Surrogate-model predictions

fcc Pb (111) on fluorite-type NiSi2 (110)
functional: ML-r²SCAN+rVV10
interfacial work of separation: 1.3 J m⁻²

Pnnm InS(100) on P63/mmc BN(0001)
functional: ML-r²SCAN+rVV10
interfacial work of separation: 0.18 J m⁻²